At the ML-r2SCAN level, MgTaAg2Bi4Pd24 (I-4) shows an ω_p of 2.7 eV.